Estimated by a model fitted to DFT

When Te on N's site next to Zr on Al's site in wurtzite AlN (P63mc) is calculated with surrogate HSE06, the binding energy (> 0 is attractive) for neutral defects is 1.63 eV.
When interstitial Ga next to interstitial Na in wurtzite GaN (P63mc) is calculated with ML-predicted HSE06, the binding energy (> 0 is attractive) for (Ga_i-Na_i)^•• formed from Ga_i^• + Na_i^• is -0.15 eV.
We ran ML-predicted HSE06 on an Y–C defect pair (Y_Si–C_Si) in alpha-quartz SiO2 and found that its binding energy (> 0 is attractive) for (C_Si-Y_Si)′ formed from C_Si^× + Y_Si′ is 1.08 eV.
We ran surrogate HSE06 on a Sr–Ag defect pair (Sr_Zr–Ag_Hf) in HfZrO4 (#7) (an ordered alloy) and found that its binding energy (> 0 is attractive) for (Ag_Hf-Sr_Zr)^• formed from Ag_Hf^× + Sr_Zr^• is 1.01 eV.